Estimated by a model fitted to DFT

2H-molybdenum disulfide (P6_3/mmc, hexagonal), nearest-neighbor Ge_Mo–Li_i pair by ML-predicted HSE06 → complex binding energy for (Ge_Mo-Li_i)^- formed from Ge_Mo^2- + Li_i^+ (energy released on pairing) 1.06 eV